Estimates for ideal, clean interfaces

According to surrogate r2SCAN+rVV10, Pm-3n Mo3Ge(100) on R-3m LiPb(10-11) has a separation work of 2.43 J m-2.
At the surrogate r2SCAN+rVV10 level, an orthorhombic Fe$_3$Al$_2$Si$_4$ (010)/tetragonal Nb$_5$Se$_4$ (100) junction shows a separation work of 1.95 J m-2.
According to surrogate r2SCAN+rVV10, an orthorhombic CaAg (010)/CsCl-type TbZn (110) junction has a separation work of 1.52 J m-2.
At the surrogate r2SCAN+rVV10 level, a monoclinic SrNb$_2$O$_6$ (011)/tetragonal SrS$_2$ (100) junction shows a separation work of 0.91 J m-2.
According to surrogate r2SCAN+rVV10, P-6m2 WN(10-10) on Pnma Ir2Si(001) has a separation work of 1.58 J m-2.
At the surrogate r2SCAN+rVV10 level, a cubic GaAs (111)A/cubic AlAs (111)A junction shows a separation work of 1.68 J m-2.
According to surrogate r2SCAN+rVV10, a bcc W (111)/cubic TiRu (110) junction has a separation work of 4.52 J m-2.
According to surrogate r2SCAN+rVV10, R-3c AlF3(01-12) on Fm-3m HoN(100) has a separation work of 0.65 J m-2.
According to surrogate r2SCAN+rVV10, a hexagonal Hf (10-11)/tetragonal TiAl (001) junction has a separation work of 4.08 J m-2.
According to surrogate r2SCAN+rVV10, an orthorhombic Ir$_3$Si$_4$ (100)/tetragonal TaO$_2$ (100) junction has a separation work of 1.67 J m-2.
At the surrogate r2SCAN+rVV10 level, P4/mmm TiAl(001) on Fd-3m Gd2Ti2O7(110) (remark: this method failed a lab check: work of separation) shows a separation work of 1.96 J m-2.
According to surrogate r2SCAN+rVV10, a monoclinic Co$_2$Al$_9$ (001)/cubic PbS (110) junction (remark: this method failed a lab check: work of separation) has a separation work of 1.25 J m-2.
At the surrogate r2SCAN+rVV10 level, a rhombohedral RbTmO$_2$ (0001)/orthorhombic Sr$_3$Sn$_2$O$_7$ (100) junction shows a separation work of 0.39 J m-2.
At the surrogate r2SCAN+rVV10 level, I4/mcm Ta2Si(211) on Pm-3m LaPd3(111) shows a separation work of 3.02 J m-2.
According to surrogate r2SCAN+rVV10, a tetragonal HfH$_2$ (101)/hexagonal Dy (10-10) junction has a separation work of 2.28 J m-2.
According to surrogate r2SCAN+rVV10, a rock-salt NaH (100)/tetragonal SnO (001) junction has a separation work of 0.17 J m-2.
According to surrogate r2SCAN+rVV10, a cubic V$_3$Sn (100)/cubic BAs (110) junction (remark: this method failed a lab check: work of separation) has a separation work of 2.56 J m-2.
At the surrogate r2SCAN+rVV10 level, Pd(001) on BaWO4(101) (scheelite structure) (remark: this method failed a lab check: a work of adhesion's change between two substrates) shows an ideal work of separation (W$_{sep}$) of 0.72 J m-2.
According to surrogate r2SCAN+rVV10, a monoclinic TiS$_3$ (10-1)/cubic GaAs (110) junction has a separation work of 0.42 J m-2.
At the surrogate r2SCAN+rVV10 level, a cubic BP (111)B/cubic GaN (110) junction shows a separation work of 1.55 J m-2.
At the surrogate r2SCAN+rVV10 level, a tetragonal Ta$_3$B$_2$ (100)/tetragonal SrWO$_4$ (101) junction (remark: this method failed a lab check: work of separation) shows a separation work of 1.26 J m-2.
According to surrogate r2SCAN+rVV10, P63/mcm Zr5Si3(0001) on Fd-3m Si(111) (remark: this method failed a lab check: work of separation) has a separation work of 3.3 J m-2.
According to surrogate r2SCAN+rVV10, a perovskite CaSnO$_3$ (001)/antifluorite Na$_2$O (110) junction has a separation work of 1.59 J m-2.
At the surrogate r2SCAN+rVV10 level, Pm-3m Na3OCl(100) on Pm-3m CsBr(110) shows a separation work of 0.38 J m-2.
According to surrogate r2SCAN+rVV10, Ag (001) bonded to WSi$_2$ (101) (remark: this method has passed no lab check, and failed one on pairs that react) has an ideal work of separation (W$_{sep}$) of 2.32 J m-2.
At the surrogate r2SCAN+rVV10 level, a hexagonal K$_3$P (0001)/rhombohedral ZnPdF$_6$ (0001) junction shows a separation work of 2.47 J m-2.
According to surrogate r2SCAN+rVV10, a hexagonal Zn (0001)/cubic GaP (100) junction (remark: this method failed a lab check: work of separation) has a separation work of 1.14 J m-2.
At the surrogate r2SCAN+rVV10 level, a cubic Mo$_3$Si (100)/orthorhombic ScAlO$_3$ (100) junction (remark: this method failed a lab check: work of separation) shows a separation work of 1.85 J m-2.
According to surrogate r2SCAN+rVV10, an orthorhombic MoP$_2$ (010)/rhombohedral Al$_2$O$_3$ (01-12) junction (remark: this method failed a lab check: work of separation) has a separation work of 0.67 J m-2.
According to surrogate r2SCAN+rVV10, a cubic LuPd (111)/monoclinic AlNbO$_4$ (001) junction (remark: this method failed a lab check: work of separation) has a separation work of 1.37 J m-2.
At the surrogate r2SCAN+rVV10 level, a tetragonal LaCuOSe (100)/cubic BaZrO$_3$ (110) junction shows a separation work of 0.97 J m-2.
At the surrogate r2SCAN+rVV10 level, a chalcopyrite AgGaTe$_2$ (101)/monoclinic ZrS$_3$ (001) junction shows a separation work of 0.19 J m-2.